Machine-learning estimates, not calculations

Within surrogate HSE06, La on the Hf site next to an O atom at an interstitial site in monoclinic HfO2 [P21/c] is found to have a binding energy (positive if they attract) (between neutral defects) of 1.09 eV.